Machine-learning estimates, not calculations

At the estimated HSE06 level, the first-neighbour pair formed by the Cu_i defect and N at an interstitial site in monoclinic HfO2 (remark: shallow levels aren't counted) shows a transition level above valence band (-2/-4) of 5.5 eV.
At the surrogate HSE06 level, an As_Al substitution next to Ge on the Al site in 2H-AlN (remark: shallow levels aren't counted) shows a E(+3/+1) − E_VBM of 2.52 eV.
At the estimated HSE06 level, substitutional Se on the F site directly beside one Cr atom in an interstitial position in CaF2 in Fm-3m (remark: shallow levels aren't counted) shows a thermodynamic +4/+3 level above the valence band of 1.46 eV.
At the ML-HSE06 level, the Zr_La-Cl_i complex in hexagonal La2O3 (remark: shallow levels aren't counted) shows a ε(0/-2) − E_V of 4.89 eV.
At the surrogate HSE06 level, Mo at a Ga site paired with a missing As atom in zinc-blende GaAs (remark: shallow levels aren't counted) shows a location of ε(0/-1) above the valence band edge of 0.88 eV.
At the ML-HSE06 level, the As_Te-N_i pair in zinc-blende CdTe (remark: shallow levels aren't counted) shows a thermodynamic charge transition level (+2/+1) from the valence band of 0 eV.
According to surrogate HSE06, the nearest-neighbour pair of substitutional Na on the Si site and a single As atom replacing Si in α-quartz SiO2 (remark: shallow levels aren't counted) has a +1/0 ionization level above the VBM of 1.25 eV.
At the ML-predicted HSE06 level, a single C atom replacing N and the Zn-on-Si substitution side by side in β-Si3N4 (remark: shallow levels aren't counted) shows an energy of the +2/+1 transition above the valence band top of 0.71 eV.
According to ML-predicted HSE06, a complex of Ta at a Zr site and a Te atom occupying an O site in monoclinic ZrO2 (remark: shallow levels aren't counted) has a -1/-2 level, VBM-referenced of 5.1 eV.
At the ML-HSE06 level, Be on the Ti sublattice and Si occupying one Sr site side by side in tetragonal SrTiO3 in I4/mcm (remark: shallow levels aren't counted) shows a transition level above valence band (0/-2) of 3.12 eV.
At the surrogate HSE06 level, Br substituting for O paired with Te in place of one O atom in bixbyite In2O3 (remark: shallow levels aren't counted) shows a transition level above valence band (+5/+3) of 0.49 eV.
At the surrogate HSE06 level, an empty O lattice site in the first coordination shell of the Cr_i defect in rutile GeO2 (remark: shallow levels aren't counted) shows an energy of the +2/+1 transition above the valence band top of 2.55 eV.
At the ML-predicted HSE06 level, the H_i defect with Sn at a site normally held by La as its nearest neighbour in rhombohedral perovskite LaAlO3 (remark: shallow levels aren't counted) shows a (0/-2) level measured from the valence band maximum of 4.51 eV.
At the surrogate HSE06 level, carbon at an interstitial site paired with vanadium at an interstitial site in diamond cubic Si (remark: shallow levels aren't counted) shows a trap level E_t − E_v (+/0) of 0.77 eV.
According to ML-estimated HSE06, Na on Ga's site next to interstitial F in beta-Ga2O3 in C2/m (remark: shallow levels aren't counted) has a +1/0 level, VBM-referenced of 0.67 eV.
At the ML-HSE06 level, an extra, interstitial Mn atom next to a Na_i interstitial in diamond-cubic Ge (remark: shallow levels aren't counted) shows a +2/+1 thermodynamic level (from VBM) of 0.39 eV.
According to ML-HSE06, one N atom in place of a host O atom and Na occupying one Al site on neighbouring sites in α-Al2O3 (remark: shallow levels aren't counted) has a (+3/+2) level measured from the valence band maximum of 0.92 eV.
According to ML-HSE06, Al at a Mo site next to Nb replacing a Mo atom in bulk 2H-MoS2 (remark: shallow levels aren't counted) has a E(-2/-3) − E_VBM of 0.94 eV.
At the surrogate HSE06 level, a complex of chlorine in place of one oxygen atom and copper replacing an yttrium atom in bixbyite Y2O3 (remark: shallow levels aren't counted) shows a transition level above valence band (-2/-3) of 5.64 eV.
According to ML-estimated HSE06, one N atom in place of a host C atom paired with a single Cl atom replacing Si at nearest-neighbour distance in 4H-SiC (remark: shallow levels aren't counted) has a E(+1/0) − E_VBM of 1.84 eV.
At the estimated HSE06 level, Ca in place of one Zn atom next to substitutional Sn on the Zn sublattice in ZnTe in F-43m (remark: shallow levels aren't counted) shows a location of ε(+2/0) above the valence band edge of 0.97 eV.
According to ML-estimated HSE06, the 1NN complex of one C atom in place of a host O atom with the N_O substitutional defect in wurtzite ZnO (remark: shallow levels aren't counted) has a +3/+1 level relative to the VBM of 1.24 eV.
According to estimated HSE06, B on N's site next to Y on B's site in h-BN in P63/mmc (remark: shallow levels aren't counted) has a ε(+3/+2) referenced to the valence band edge of 0.5 eV.
At the ML-HSE06 level, Ge on Sc's site next to interstitial C in C-type Sc2O3 (remark: shallow levels aren't counted) shows a (+1/-1) level measured from the valence band maximum of 3.67 eV.